ML estimates for real and hypothetical materials.

ML-r²SCAN with HSE06's shift predicts that amorphous Mg4Se96 (remark: a learned potential made the glass; this method failed a lab check) has an estimated band gap energy by the Tauc method of 1.46 eV.